ML estimates (not calculations):

We ran ML-r²SCAN with HSE06 band edges on the H interstitial (H_i) in mazorite (Ba3P2O8) (at the allowed chemical potentials that minimize its formation energy) (remark: further charges may be stable) and found that its formation energy with the Fermi level at midgap is 1.62 eV.
When the β-(InxGa1−x)2O3 (x = 0.125)/β-Al0.25In0.5Ga1.25O3 interface, strained to β-Ga2O3 (−201) is calculated with an ML model of a dielectric-dependent hybrid+SOC (remark: this method failed a lab check), the ΔE_v (β-In0.25Ga1.75O3 relative to β-Al0.25In0.5Ga1.25O3) is -0.24 eV.
We ran ML-hybrid DFT (HSE06) on amorphous Si31.4Y2.4O66.3 (remark: a learned potential made the glass) and found that its estimated E_g (with band tails) is 6.26 eV.
When Ag3P4S8 (Cm) is calculated with ML-DFT (r2SCAN), the electron effective mass is 3.3 m₀.
When monoclinic europium yttrium silver oxide Eu4Y6Ag5O10 (P21/m) is calculated with ML-DFT (r2SCAN), the shear modulus is 34.9 GPa.
When a film of cubic TiN(100) on trigonal PtSe2(0001), coincidence cell 2 is calculated with ML-r²SCAN+rVV10 (remark: this method failed a lab check), the work per unit area to separate the interface into two free surfaces is 0.96 J m-2.
We ran ML-DFT (r2SCAN) on a dilute S solute in fcc Ag and found that its dissolution energy from the elemental solute is 0.40 eV.
We ran ML-r²SCAN+rVV10 on K4SnGeSe6 (P2) (remark: without LO-TO splitting) and found that its highest-frequency Γ mode without LO–TO splitting is 300 cm^-1.
We ran ML-r²SCAN with HSE06's shift on amorphous Ti16.7Si13.3Y4.1O66 (remark: a learned potential made the glass; this method failed a lab check) and found that its estimated Tauc band gap is 4.39 eV.
When amorphous Ge–Mg–Ta–O–N (23.2 at.% Ge, 9.5 at.% Mg, 5.3 at.% Ta, 47.7 at.% O and 14.3 at.% N) is calculated with ML-DFT (r2SCAN) (remark: a learned potential made the glass), the energy of formation (E_form) is -2.01 eV atom⁻¹.
We ran ML-DFT (r2SCAN) on trigonal TaV2Ge2C2 (P-3m1) and found that its free-carrier plasma frequency is 4.33 eV.
We ran ML-r²SCAN with HSE06 band edges on interstitial Sr in Na5SrTaP4 (Cc) (in the growth that favours it most) (remark: further charges may be stable) and found that its formation energy with the Fermi level at midgap is 1.53 eV.